Surrogate-model predictions

monoclinic HfO2, one H atom in an interstitial position with the Ti-on-Hf substitution as its nearest neighbour by ML-estimated HSE06 -> binding energy (positive if they attract) (between neutral defects) 2.28 eV
crystalline InGaZnO4, with Ga and Zn ordered in rows, Ge replacing an In atom next to substitutional Re on the Ga sublattice by ML-predicted HSE06 -> energy lowering upon pairing, Ge_In(+1) + Re_Ga(+4) → Ge_In–Re_Ga(+5) -1.02 eV
wurtzite AlN (space group P63mc), O_N-Mn_i complex by surrogate HSE06 -> binding energy evaluated at the conduction band's bottom 1.09 eV
cubic Sc2O3 (space group Ia-3), interstitial Co next to interstitial Na by ML-predicted HSE06 -> binding energy for Co_i(0) + Na_i(+1) → Co_i–Na_i(+1) 0.18 eV
rock-salt MgO, La on the Mg sublattice adjacent to P on the O sublattice by surrogate HSE06 -> pair binding energy at total charge +6 -1.52 eV
rutile TiO2 (space group P42/mnm), O interstitial with the W-on-Ti substitution as its nearest neighbour by estimated HSE06 -> charge-conserving binding energy for W_Ti(+2) + O_i(0) → W_Ti–O_i(+2) -0.02 eV
β-Si3N4, Ge on Si's site next to In on Si's site by ML-HSE06 -> pair binding energy for a Fermi level at the valence band's top -0.04 eV
wurtzite ZnO (space group P63mc), boron atom occupying a zinc site next to an extra, interstitial chromium atom by surrogate HSE06 -> pair binding energy for a Fermi level at the conduction band's bottom 0.89 eV
bixbyite In2O3 (space group Ia-3), arsenic replacing an oxygen atom paired with a Ti_In substitution by ML-HSE06 -> reaction energy gain for As_O(+5) + Ti_In(+1) → As_O–Ti_In(+6) -0.81 eV
germanium, C_Ge substitution paired with a nickel atom at an interstitial site by estimated HSE06 -> binding energy (positive if they attract) (Fermi level at mid-gap) 0.21 eV
rutile SnO2, As_O-Ca_Sn pair by ML-predicted HSE06 -> binding energy for E_F pinned at the valence band's top 3.21 eV
α-quartz GeO2, Sc_Ge-V_Ge pair by ML-HSE06 -> fixed-charge binding energy (q = 0) 2.4 eV
4H-SiC (space group P63mc), nearest-neighbor pair of a Li interstitial and a B atom occupying a Si site by ML-predicted HSE06 -> neutral complex dissociation energy 4.13 eV
β-Ga2O3, Cu at a site normally held by Ga paired with substitutional Ba on the Ga site at nearest-neighbour distance by ML-HSE06 -> energy released by the reaction Ba_Ga(-1) + Cu_Ga(0) → Ba_Ga–Cu_Ga(-1) 0.6 eV
sinoite (Si2N2O), complex of F substituting for O and a single O interstitial at nearest-neighbour separation by ML-HSE06 -> pair binding energy (F_O(-1) + O_i(-2) → F_O–O_i(-3)) -0.42 eV
diamond, Cr_C-F_i complex by ML-estimated HSE06 -> complex binding energy for total charge +1 3.18 eV
α-Al2O3, In_Al-Ti_Al pair by surrogate HSE06 -> association energy for In_Al(0) + Ti_Al(-1) → In_Al–Ti_Al(-1) 0.2 eV
zinc-blende AlAs, P on the Al site next to interstitial Ni by ML-HSE06 -> binding energy of the pair in charge state +2 0.18 eV
α-quartz SiO2, nearest-neighbor pair of a Li_i interstitial and a chromium atom at an interstitial site by ML-HSE06 -> binding energy in the neutral charge state 2.16 eV
2H-WSe2 (space group P63/mmc), Ga_Se-S_Se pair by estimated HSE06 -> association energy for Ga_Se(-1) + S_Se(0) → Ga_Se–S_Se(-1) 0.16 eV
HfZrO4 (space group Pc), single O vacancy in the first coordination shell of Al at a site normally held by Zr, an ordered alloy by ML-estimated HSE06 -> charge-neutral pair binding energy 3.53 eV
rhombohedral LaAlO3 (space group R-3c), complex of a Hf_Al substitution and S in place of one O atom by ML-predicted HSE06 -> binding energy (positive if they attract) (between neutral defects) -0.01 eV
bromellite (BeO), zirconium atom occupying a beryllium site beside substitutional gallium on the beryllium sublattice by ML-predicted HSE06 -> binding energy for all-neutral constituents 1.8 eV
In0.5Ga0.5As, with In and Ga in alternate (001) planes (the real alloy is mostly random), Si on the Ga sublattice in the first coordination shell of a single Cu interstitial by surrogate HSE06 -> energy lowering upon pairing, Si_Ga(+1) + Cu_i(+1) → Si_Ga–Cu_i(+2) -0.29 eV
cubic BAs (space group F-43m), nearest-neighbor pair of yttrium substituting for boron and copper in place of one boron atom by surrogate HSE06 -> binding energy (attraction positive) for Cu_B(-1) + Y_B(0) → Cu_B–Y_B(-1) 0.29 eV
wurtzite GaN, Na_Ga-W_Ga complex by ML-HSE06 -> neutral-state association energy 5.2 eV
SiGe, ordered as zinc blende (the real alloy is random), complex of B replacing a Si atom and a Mg_Si substitution by ML-predicted HSE06 -> binding energy (positive if they attract) (B_Si(-1) + Mg_Si(-2) → B_Si–Mg_Si(-3)) -0.52 eV
monoclinic ZrO2, Hf on the Zr site paired with substitutional In on the Zr sublattice by estimated HSE06 -> binding energy when E_F lies at the host's own trapped hole's level -0.02 eV
hexagonal La2O3 (space group P-3m1), Re_La-Zn_La pair by ML-predicted HSE06 -> pair binding energy (Re_La(-2) + Zn_La(-3) → Re_La–Zn_La(-5)) 0 eV
c-Si, Bi_Si substitutional defect directly beside Li at an interstitial site by ML-estimated HSE06 -> binding energy (Fermi level at mid-gap) -0.36 eV
zinc-blende ZnS, complex of one P atom in place of a host S atom and a single F interstitial at nearest-neighbour separation by estimated HSE06 -> E_B (neutral) 1.49 eV
tetragonal SrTiO3, O vacancy next to Cd substituting for Ti by surrogate HSE06 -> binding energy (positive if they attract) (Cd_Ti(-2) + v_O(+2) → Cd_Ti–v_O(0)) 0.4 eV